Estimated by a model fitted to DFT

{"formula": "Fm-3m Ca(100) on Pm-3m VRh3(110)", "xc": "ML-r2SCAN+rVV10", "work of separation [J/m²]": 3.4}
{"formula": "F4̄3m BeS(110) covered by R3̄m SrZrN₂(101̄4)", "xc": "ML-r2SCAN+rVV10", "work of separation [J/m²]": 1}